Approximate values: calculated results with some random noise added.

For a S-for-O substitution paired with a N-for-O substitution in monoclinic hafnia (remark: a level of N_O–S_O may be missing), the approximate HSE E_bind for Fermi level at the conduction band minimum (> 0 is attractive) is -0.3 eV.
We report the approximate PBE0 (4+/3+) defect level above the top of the valence band for F on O's site next to N on O's site in InGaZnO4 (P2/m, an ordered alloy) (remark: F_O–N_O(+4) may not be converged) as about 0.6 eV.
Note that the approximate r²SCAN+rVV10 with HSE06 band edges Ev(Nb2O5) - Ev(Sr2Sn) for C2/c Nb2O5(100) on Pnma Sr2Sn(100) is about -3.61 eV.
This section concerns the Nb(100)/1L-phosphorene contact (remark: the sheet didn't stay whole; this method failed a lab check: a barrier's change between two contacts, against spectra), whose p-type SBH in approximate r²SCAN+rVV10 with HSE06 band edges is 0.43 eV.
For a Σ11(113) grain boundary in Ir with P for its roomy atom, approximate r²SCAN gives the ΔE_seg per defect as -1.4 eV.
According to approximate r²SCAN (VASP, unrelaxed, k points: 4), the E_seg relative to the bulk for B substituting for Ge in plane 5 (site 3, 1 Ge and 3 Si neighbors) at the a-Ti0.50(Si,Ge)0.50/Si0.5Ge0.5 interface, sample 4 equals -0.24 eV.
In approximate HSE, the E_bind for Mg_{Si}′′ + O_{i}× -> (Mg_{Si}–O_{i})′′ (> 0 is attractive) associated with an O interstitial paired with a Mg-for-Si substitution in 4H-silicon carbide is about 0.46 eV.
